Estimated by a model fitted to DFT

P63/mmc Zr(10-10) on Pmn21 Cu2HgSiS4(110) by estimated r2SCAN+rVV10 (remark: this method failed a lab check: work of separation) → interfacial work of separation 2.71 J/m2
TiC (001)–AgMg (110) interface by estimated r2SCAN+rVV10 (remark: this method has passed no lab check, and failed one on pairs that react) → interfacial work of separation 1.73 J/m2
P4/mmm TiAlN2 (001) [rock salt (100)] covered by Fm-3m NdTe (100) by estimated r2SCAN+rVV10 → interfacial work of separation 1.09 J/m2
Fm-3m PbS (100) covered by Cmcm HfSi2 (001) by estimated r2SCAN+rVV10 (remark: this method failed a lab check: work of separation) → interfacial work of separation 1.1 J/m2
Pm-3n Nb3Au (110) covered by Pm-3n Nb3Sn (110) by estimated r2SCAN+rVV10 → interfacial work of separation 5.29 J/m2
Pm-3m SmRh(110) on P63/mmc Co(0001) by estimated r2SCAN+rVV10 → interfacial work of separation 3.24 J/m2
I4_1/a ZrGeO4 (103) covered by P6_3/mmc Re (0001) by estimated r2SCAN+rVV10 (remark: this method failed a lab check: work of separation) → interfacial work of separation 2.26 J/m2
P-3m1 AgScSe2 (10-12) covered by Pmn2_1 Cu2CdGeS4 (010) by estimated r2SCAN+rVV10 → interfacial work of separation 0.47 J/m2
R-3m KNdS2 (10-14) covered by Pm-3m YPt3 (110) by estimated r2SCAN+rVV10 (remark: this method failed a lab check: work of separation) → interfacial work of separation 1.79 J/m2
Fm-3m YB12 (110) covered by I4/mmm NbPd3 (101) by estimated r2SCAN+rVV10 → interfacial work of separation 4.99 J/m2
Cmcm AgCuS (010) covered by P-6m2 LiPd (10-10) by estimated r2SCAN+rVV10 (remark: this method failed a lab check: work of separation) → interfacial work of separation 2.13 J/m2
Pm-3m BaZrO3 (100) covered by F-43m NbRuSb (100) by estimated r2SCAN+rVV10 → interfacial work of separation 1.41 J/m2
Pnma TiSi (110) covered by P6_3/mcm Ti5Si3 (10-10) by estimated r2SCAN+rVV10 → interfacial work of separation 4.33 J/m2
I222 Ag2BaSnSe4 (010) covered by P6_3/mmc Ru (10-10) by estimated r2SCAN+rVV10 (remark: this method failed a lab check: work of separation) → interfacial work of separation 2.26 J/m2
Pmmn CrSBr(001) on P-3m1 HfS2(0001) by estimated r2SCAN+rVV10 → interfacial work of separation 0.19 J/m2
baddeleyite-type HfO2 (001)–CuPd (110) interface by estimated r2SCAN+rVV10 (remark: this method failed a lab check: a work of adhesion's change between two substrates) → interfacial work of separation 1.4 J/m2
Pca2_1 ZrO2 (110) covered by I-42m Zr3GeO8 (001) by estimated r2SCAN+rVV10 → interfacial work of separation 2.06 J/m2
P-4m2 AlInP2 (100) [zincblende (110)] covered by Pm-3m YbPd (110) by estimated r2SCAN+rVV10 (remark: this method failed a lab check: work of separation) → interfacial work of separation 1.69 J/m2
P6_3/mmc Na3P (0001) covered by Fm-3m Cu (100) by estimated r2SCAN+rVV10 (remark: this method failed a lab check: work of separation) → interfacial work of separation 1.13 J/m2
Fm-3m Cu (111) covered by I4/mcm Nb5Ge3 (101) by estimated r2SCAN+rVV10 → interfacial work of separation 3.05 J/m2
Mo-terminated Mo3Si (110)–NiAl (110) interface by estimated r2SCAN+rVV10 (remark: this method has passed no lab check, and failed one on pairs that react) → interfacial work of separation 4.17 J/m2
F-43m CuCl (100) covered by Fd-3m ZrW2 (100) by estimated r2SCAN+rVV10 (remark: this method failed a lab check: work of separation) → interfacial work of separation 3.14 J/m2
Cmce Ga (111) covered by P6_3/mmc Zr (0001) by estimated r2SCAN+rVV10 → interfacial work of separation 3.11 J/m2
Pnma Nb2C(100) on Fm-3m YH2(111) by estimated r2SCAN+rVV10 → interfacial work of separation 2.26 J/m2